Compound; Symmetry; Case; Method; Remark; Result
TlAg15Fe8Ge8Se32; P2, no. 3; -; ML-HSEsol; -; predicted E_gap 1.13 eV
ZnAl2O4; Fd-3m; (111) surface, from the bulk band edges; ML-r2SCAN+U; -; ionization potential 4.84 eV
Na2Y3Hg9Te2Br26; Pnnm, no. 58; -; ML-r2SCAN+rVV10; -; predicted E_gap 0.54 eV
a-ZrO2 with a W3In overlayer; -; -; ML-r2SCAN; "a learned potential made the glass; this method failed a lab check"; effective work function 4.10 eV
(120)-oriented Ti4NbS4 surface; I4/m, no. 87; -; ML-r2SCAN+rVV10; -; electron work function 3.47 eV
LiCd2IO6; R-3, no. 148; -; ML-r2SCAN; -; hole mass 3.18 m_e
PdSe2; Pbca; -; ML-HSE06 with spin–orbit coupling; -; hole mass 0.52 m_e
amorphous Si52Sb7Ga41; -; -; ML-r2SCAN+D3; a learned potential made the glass; ΔE_f -0.39 eV per atom